Estimates, from a fitted model

Each compound, then its ML-estimated fundamental gap [eV]
Pd0.04Pt0.96S2, 0.84
Ga0.68Al0.32As0.13P0.87, 2.23
Ga0.33Fe1.6SbPt0.4Se5, 0.59
DyV4BiPb2O15, 2.42
Ca0.8Ta0.2As (space group I41md), 0.84
CsTa2.6Nb0.4Se2O12, 3.76
Ca0.8Pb0.2O, 3.58
Rb2PbF6, 5.24
LiAl0.15Ga0.85Ge2Se6, 2.51
Ca18S16PtSe4, 3.03
MgSb2Se3.92O0.08 (space group C2/m), 1.06
Ba2KScB4O10, 5.17
Mn0.69Zn0.31O, 3.45
Ba(KSe)2, 3.20
P2Pt3Se8, 1.54
BaLaAgTe0.05Se2.95 (space group Cmcm), 2.21
CsSiBi3O7, 3.15
Cs0.9Rb0.1GeB3O7 (space group Pna21), 5.69
Zr0.91Ti0.09O2, 4.31
Co0.19Al2.81O4, 5.42
aluminum vanadate, 3.34
GeMnS3, 2.34
GeO1.88Mg0.12, 5.13
Ag1.8K0.2Ga2SeS3, 2.43